Estimated by a model fitted to DFT

At the ML-predicted r²SCAN+rVV10 level, a hexagonal Ti(10-11)/rhombohedral CaCN<sub>2</sub>(01-12) junction (remark: this method failed a lab check: work of separation) shows a work of separation of 1.39 J/m2. According to ML-predicted r²SCAN+rVV10, I41md NbAs(001) on C2/m ZnV2O6(10-1) (remark: this method failed a lab check: work of separation) has a work of separation of 2.65 J/m2. According to ML-predicted r²SCAN+rVV10, a bcc Cr(100)/tetragonal Ba<sub>3</sub>In<sub>2</sub>O<sub>6</sub>(001) junction (remark: this method failed a lab check: work of separation) has a work of separation of 1.29 J/m2. At the ML-predicted r²SCAN+rVV10 level, a rock-salt TbN(100)/cubic ZnS(100) junction shows a work of separation of 1.12 J/m2. According to ML-predicted r²SCAN+rVV10, P63/mmc La(0001) on P63mc ZnS(10-10) (remark: this method failed a lab check: work of separation) has a work of separation of 1.89 J/m2. According to ML-predicted r²SCAN+rVV10, SbI3 (0001) (R-3) on a BaSnF6 (11-20) (R-3) substrate has a work of separation of 0.2 J/m2. At the ML-predicted r²SCAN+rVV10 level, a β′-TaRu(111)/hexagonal ZrNi<sub>3</sub>(10-10) junction shows a work of separation of 4.63 J/m2. At the ML-predicted r²SCAN+rVV10 level, a MAX-phase Ti<sub>2</sub>GaN(0001)/NaCl-type ThGe(100) junction shows a work of separation of 3.1 J/m2. According to ML-predicted r²SCAN+rVV10, W(110)/Y-terminated aluminium diboride-structured YB<sub>2</sub>(0001) (remark: this method has passed no lab check, and failed one on pairs that react) has a work of separation of 3.33 J/m2. According to ML-predicted r²SCAN+rVV10, a fcc Al(100)/L12 ThRh<sub>3</sub>(111) junction has a work of separation of 3.77 J/m2. According to ML-predicted r²SCAN+rVV10, a rhombohedral KPrTe<sub>2</sub>(10-14)/cubic NaF(100) junction has a work of separation of 0.33 J/m2. According to ML-predicted r²SCAN+rVV10, P21/m ZrTe3(001) on Pm-3m YZn(110) has a work of separation of 1.53 J/m2. According to ML-predicted r²SCAN+rVV10, Sc(0001)/rock salt-structured NbC(001) (remark: this method has passed no lab check, and failed one on pairs that react) has a work of separation of 3.17 J/m2. According to ML-predicted r²SCAN+rVV10, Cu(001)/monazite-structured LaPO<sub>4</sub>(001) (remark: this method failed a lab check: a work of adhesion's change between two substrates) has a work of separation of 0.79 J/m2. According to ML-predicted r²SCAN+rVV10, an AlB2-type YSi<sub>2</sub>(11-20)/monoclinic NbSe<sub>3</sub>(10-1) junction has a work of separation of 0.58 J/m2. At the ML-predicted r²SCAN+rVV10 level, Fm-3m Co(100) on P-6m2 ZrTe(10-10) shows a work of separation of 1.43 J/m2.